ZnO (000-1) contacted by Sc
functional: ML-DFT-r2SCAN
interfacial energy: -7.10 J/m²

Sr2PdScO6 (space group P2_1/c, no. 14)
functional: ML-DFT-r2SCAN
remark: without LO-TO splitting
maximum zone-center phonon frequency (no LO-TO splitting): 720 cm-1

non-crystalline Si0.61Ca0.17Ba0.16B0.06O1.036N0.403
functional: ML-r2SCAN with HSE06's shift
remark: a learned potential made the glass; this method failed a lab check
estimated Tauc-plot optical bandgap: 5.15 eV

kappa-phase Hf9Mo4B
functional: ML-r2SCAN+rVV10
compression modulus: 153 GPa

amorphous barium indium gallium oxide (In/(Ba+In+Ga) = 0.36, Ga/(Ba+In+Ga) = 0.27)
functional: ML-DFT-r2SCAN
remark: a learned potential made the glass
ε_s: 14.0

MgZn4CrCuGe3 (space group P-4m2, no. 115)
functional: ML-DFT-r2SCAN
plasma frequency: 3.81 eV

La (space group R-3m, no. 166), Ga at infinite dilution
functional: ML-r2SCAN+rVV10
ΔH_sol (elemental solute reference): -0.83 eV

SiGe (110) contacted by VAu2
functional: ML-DFT-r2SCAN
interfacial energy: 0.67 J/m²

interface of LaAl0.25Y0.75O3 with Ca0.5Pb0.5SnO3, pseudomorphic on SrTiO3(001)
functional: an ML model of a dielectric-dependent hybrid+SOC
remark: this method failed a lab check
conduction-band offset (Ca0.5Pb0.5SnO3 minus LaAl0.25Y0.75O3): -2.63 eV

Sr2PuTiCu4SnO10(111) surface (space group C2/c, no. 15)
functional: ML-r2SCAN+rVV10
γ_surf: 1.05 J/m²

SnIrP (space group P4/nmm, no. 129), Sn/Ir site exchange, charge: 0
functional: ML-DFT-r2SCAN
energy required to interchange two atoms on nearby lattice sites: 3.37 eV

RaPd3P2 (space group C2/m)
functional: ML-DFT-r2SCAN
plasma frequency: 2.97 eV

MgGe2Se5 (space group Cc, no. 9)
functional: ML-G0W0 with spin-orbit coupling
estimated VBM–CBM gap: 2.50 eV

two-layer InSiTe3
functional: ML-r2SCAN+rVV10
remark: this method failed a lab check
W_sep: 0.260 J/m²

crystalline In3HfC4 on amorphous HfSiO4
functional: ML-DFT-r2SCAN
remark: a learned potential made the glass
unrelaxed work of separation: 0.96 J/m²

Fr3NbO4 (space group P6_3, no. 173)
functional: ML-DFT-r2SCAN
remark: without LO-TO splitting
maximum zone-center phonon frequency (no LO-TO splitting): 805 cm-1

non-crystalline (SiO2)0.802(Ta2O5)0.198
functional: ML-r2SCAN+rVV10
remark: a learned potential made the glass
tensile modulus: 69 GPa

La5IrS4(100) surface (space group I4/m, no. 87)
functional: ML-DFT-r2SCAN
γ_surf: 0.82 J/m²

KSrIn2O6(100) surface (space group P4/mmm, no. 123)
functional: ML-DFT-r2SCAN
γ_surf: 0.76 J/m²

Hf (space group P6/mmm, no. 191), Si at infinite dilution
functional: ML-DFT-r2SCAN
ΔH_sol (elemental solute reference): -0.58 eV

K2Na2TiS4 (space group P4_2/mcm, no. 132)
functional: ML-r2SCAN+rVV10
estimated VBM–CBM gap: 2.62 eV

La2Y4MgO10(121) surface (space group P4_2/m, no. 84)
functional: ML-DFT-r2SCAN
ionization energy: 5.44 eV

Zn(H2SO4)2(HSO4)2 (space group P2_1/c, no. 14)
functional: ML-r2SCAN+rVV10
compression modulus: 26.2 GPa

Sr3GeO5 (space group P4/ncc, no. 130), La incorporated on the Sr sublattice, in the growth regime where the defect forms most readily
functional: ML-r2SCAN with HSE06 band edges
remark: further charges may be stable
formation energy with the Fermi level at midgap: -0.39 eV